# ML estimates for real and hypothetical materials (not simulated directly)

ML-r2SCAN predicts that intermetallic LaSc3Y8 (P3m1) has a hyperbolic window width of 0.000 eV.

ML-r2SCAN predicts that the hafnium gold zinc germanide HfAuZn2Ge (Imm2) has a hyperbolic window width of 0.000 eV.

ML-r2SCAN predicts that La6Y2Te8Ir9Pt3 (Pmm2) has a hyperbolic window width of 0.000 eV.

ML-r2SCAN gives intermetallic LaY4In6Ag2 (Cm) a hyperbolic window width of 0.000 eV.

ML-r2SCAN predicts that intermetallic MgPt2Ga5 (Immm) has a hyperbolic window width of 0.000 eV.

ML-r2SCAN gives BaV8Sb3Ir9Ru (P-6m2) a hyperbolic window width of 0.000 eV.

ML-r2SCAN gives the scandium hafnium gallium germanide ScHfGaGe3 (Amm2) a hyperbolic window width of 0.000 eV.

ML-r2SCAN gives intermetallic La5Ga2Au5 (C2/m) a hyperbolic window width of 0.000 eV.